# A fitted model's guesses (not calculations)

[ML-r²SCAN] Au2Ga2In (C2/c, no. 15), (011) surface plane: work function = 4.25 eV
[ML-r²SCAN] amorphous Fe61B29W10 (remark: a learned potential made the glass): density = 8.95 g/cm³
[ML-r²SCAN] glassy (Al2O3)0.46(TiO2)0.467(HfO2)0.073 (remark: a learned potential made the glass): static dielectric constant = 14.4
[ML-DD-r2SCANH] Cs3NO4 (Pnma, no. 62): predicted band gap = 7.27 eV